Al3Sc(111) deposited on Sr-ended SrHfO3(101) (orthorhombic perovskite structure)
functional: ML-r²SCAN+rVV10
remark: this method failed a lab check
work of separation W_sep: 1.14 J/m^2

trigonal MgTlIn2SbSe7 in P3c1
functional: ML-r²SCAN+rVV10
shear modulus G: 15.6 GPa

monoclinic U2Be2PdS3 in C2/m
functional: ML-r2SCAN meta-GGA
remark: without LO-TO splitting
highest Γ-point phonon frequency: 594 1/cm

W deposited on ZnO(0001)
functional: ML-r²SCAN with HSE06 band edges
remark: this method failed a lab check
φBn: -0.57 eV